Estimated by a model fitted to DFT

ML-predicted r²SCAN+rVV10 run on tetragonal Cr5B3(001) with a cubic LaCd(110) overlayer finished: work of separation = 3.02 J/m²
ML-predicted r²SCAN+rVV10 run on monoclinic Pb2O3(10-2) with an orthorhombic NbB(111) overlayer (remark: this method failed a lab check: work of separation) finished: work of separation = 3.3 J/m²